{"compound": "1L MoSe₂/ZrSiTe interface", "method": "ML-r2SCAN+rVV10", "unrelaxed work of separation W_sep [J/m²]": 0.3}
{"compound": "AuHf₃Se₆", "space_group": "#148", "method": "ML-DFT (r2SCAN)", "estimated electronic band gap [eV]": 0.0}
{"compound": "LaY₂Zr₆N₉ (001)", "space_group": "#139", "method": "an ML model of the study of adsorption in HSE06 (starting from r2SCAN's structures)", "DFT-HSE06 adsorption energy of atomic hydrogen [eV]": -0.4}
{"compound": "a-(MgO)₀.₆₀₈(SiO₂)₀.₂₈₇(Al₂O₃)₀.₁₀₅", "method": "an ML model of a learned potential", "ρ [g/cm³]": 2.8}